Estimated by a model fitted to DFT

Compound; Theory; Remark; Result
hexagonal TiSe (10-10)/tetragonal Ba2HfS4 (001) stack; ML-estimated r²SCAN+rVV10; this method failed a lab check: work of separation; ideal work of separation (W_sep) 0.78 J/m^2
orthorhombic Cu2GeTe3 (121)/palmierite-type Ba3P2O8 (0001) stack; ML-estimated r²SCAN+rVV10; this method failed a lab check: work of separation; ideal work of separation (W_sep) 0.32 J/m^2
Be (0001)/SiO2 (0001) (quartz type) interface; ML-estimated r²SCAN+rVV10; this method failed a lab check: a work of adhesion's change between two substrates; separation work 0.15 J/m^2
β-Li3Sb (100)/TiO2 (100) (P42/mnm) stack; ML-estimated r²SCAN+rVV10; -; ideal work of separation (W_sep) 1.3 J/m^2
body-centered cubic Li (111)/CrSi2-type TaGe2 (0001) stack; ML-estimated r²SCAN+rVV10; -; ideal work of separation (W_sep) 2.06 J/m^2
P63/mmc VP(10-10) on P63/mmc Zn(0001); ML-estimated r²SCAN+rVV10; -; ideal work of separation (W_sep) 1.39 J/m^2
cubic LaRu2 (100)/cubic HfC (100) stack; ML-estimated r²SCAN+rVV10; -; ideal work of separation (W_sep) 2.6 J/m^2
Pd (001)/thortveitite-type Y2Si2O7 (110) interface; ML-estimated r²SCAN+rVV10; this method failed a lab check: a work of adhesion's change between two substrates; separation work 1.16 J/m^2
monoclinic Nb2Se3 (10-1)/tetragonal InGaP2 (112) [zincblende (110)] stack; ML-estimated r²SCAN+rVV10; this method failed a lab check: work of separation; ideal work of separation (W_sep) 0.36 J/m^2
cubic PmPo (100)/hexagonal Hf3Al3C5 (0001) stack; ML-estimated r²SCAN+rVV10; -; ideal work of separation (W_sep) 1.57 J/m^2
Pbcn W2C(101) on P63/mcm Hf5Ge3(0001); ML-estimated r²SCAN+rVV10; -; ideal work of separation (W_sep) 4.57 J/m^2
C11b TaNi2 (001)/monoclinic Sc2Si2O7 (010) stack; ML-estimated r²SCAN+rVV10; this method failed a lab check: work of separation; ideal work of separation (W_sep) 1.62 J/m^2
orthorhombic WTe2 (001)/AlB2-type ThNi2 (0001) stack; ML-estimated r²SCAN+rVV10; -; ideal work of separation (W_sep) 1.42 J/m^2
trigonal HfTe2 (0001)/low-BaSi2O5 (100) stack; ML-estimated r²SCAN+rVV10; this method failed a lab check: work of separation; ideal work of separation (W_sep) 0.24 J/m^2
cubic SrPd2 (111)/cubic Ti2C (111) stack; ML-estimated r²SCAN+rVV10; -; ideal work of separation (W_sep) 2.8 J/m^2
cubic InAs (100)/tetragonal AgAlSe2 (101) stack; ML-estimated r²SCAN+rVV10; -; ideal work of separation (W_sep) 0.87 J/m^2